rhombohedral Ru3Se5 (R-3m); ML-r2SCAN+rVV10; cohesive energy: 4.5 eV/atom
triclinic Rb2GeSe3 (P-1); ML-r2SCAN+rVV10; cohesive energy: 3.3 eV/atom
Cu2AgP2 (Cmcm); ML-r2SCAN+rVV10; cohesive energy: 3.7 eV/atom
tetragonal Pt6AuSn (P4/mmm); ML-r2SCAN meta-GGA; cohesive energy: 5.3 eV/atom
ZrAs2 (Pnnm); ML-r2SCAN meta-GGA; cohesive energy: 4.8 eV/atom
monoclinic Y2Ti3Ga8PdPt4 (C2/m); ML-r2SCAN meta-GGA; cohesive energy: 4.9 eV/atom
hexagonal YCo2Al9 (P6/mmm); ML-r2SCAN meta-GGA; cohesive energy: 4.2 eV/atom
monoclinic Ba2Sr2AcBi2H5 (C2); ML-r2SCAN meta-GGA; cohesive energy: 3.1 eV/atom
monoclinic La2YHfAs4 (P2/m); ML-r2SCAN+rVV10; cohesive energy: 5.7 eV/atom
NaLiSe2 (R-3m); ML-r2SCAN meta-GGA; cohesive energy: 2.9 eV/atom
hexagonal Y2Rh3Mg (P63/mmc); ML-r2SCAN meta-GGA; cohesive energy: 5.1 eV/atom
monoclinic O4Ta3Mo4 (C2/m); ML-r2SCAN meta-GGA; cohesive energy: 6.7 eV/atom